| compound | theory | result |
|---|---|---|
| monoclinic Sr2B2O5 (001) on an orthorhombic Bi2MoO6 (110) substrate | ML-r2SCAN+rVV10 with HSE06 band edges | valence band discontinuity ΔE_v (positive if higher in Sr2B2O5) -0.25 eV |
| I4mm Pb2ZrTiO6(110) [perovskite (100)] on P-3m1 SrMg2As2(0001) | ML-r2SCAN+rVV10 with HSE06 band edges | valence band discontinuity ΔE_v (positive if higher in Pb2ZrTiO6) -2.38 eV |